Neural-network predictions for real and hypothetical materials (not simulated directly):

[ML-r2SCAN] amorphous Se40Ti33Pb27 oxide (remark: a learned potential made the glass): εs = 18.6